AgAuGePbS4 in C2 / ML-HSE06 / n 2.70
Sr3MnCd3PbO10 in R3m / ML-r2SCAN and HSE06 / n 2.15